Please note that all values here are machine-learned estimates of the indicated method's results, not actual calculations or measurements. Some random noise has been added.

The segregation energy for one Co atom in an interstitial position at the plane of contact between Ca and Ge(001) (remark: an idealized interface), according to surrogate r2SCAN, is -1.68 eV.
For S on the Si sublattice at the interface that Si(110) forms with Pt (remark: an idealized interface), surrogate r2SCAN gives the dopant segregation energy (best interface site relative to the semiconductor interior, negative if the interface is preferred) as -2.3 eV.
Question: For the C-on-Si substitution at the boundary between Si3Ge(001) and a film of amorphous Ga2O3 (remark: an idealized interface; a learned potential made the glass), what is the segregation energy (minimum dopant energy over interface sites minus its energy within the semiconductor) in surrogate r2SCAN? Answer: -0.98 eV.
Note on the Mg_Ge substitutional defect where Hf2Si meets Ge(001) (remark: an idealized interface): interfacial segregation energy (energy at the preferred interface site, taking the semiconductor interior as zero) with surrogate r2SCAN is -1.99 eV.
The table lists the surrogate r2SCAN bulk-to-interface transfer energy (dopant energy at the best interface site minus that in the semiconductor) for the S_Si substitutional defect located at the Si(001)/Ag3Sn boundary (remark: an idealized interface) as -2.6 eV.
The short answer is that the surrogate r2SCAN interface segregation energy (referenced to the dopant inside the semiconductor, negative if the best interface site attracts it) for the Ru_i defect at the interface of Si(001) with an overlayer of WNi4 (relaxed from COD 1523560) (remark: an idealized interface) is -1.6 eV.
The minimum segregation energy (interface minus semiconductor interior, at the most favourable site) obtained with surrogate r2SCAN for one Zn atom in place of a host Si atom at the amorphous Y2O3/Si(001) interface (remark: an idealized interface; a learned potential made the glass) is -0.1 eV.
The interfacial segregation energy obtained with surrogate r2SCAN for interstitial Li at the junction of Sc and Si(001) (remark: an idealized interface) is about -0.7 eV.
Checked the surrogate r2SCAN segregation energy per dopant atom for the C49-TiSi2/Ge(111) interface with N at a site normally held by Ge (remark: an idealized interface) and got -3.95 eV.
The surrogate r2SCAN segregation energy per atom (most stable interface position minus a position inside the semiconductor) for substitutional Al on the Si site in the interfacial region of Zr/Si(111) (remark: an idealized interface) is -0.70 eV.
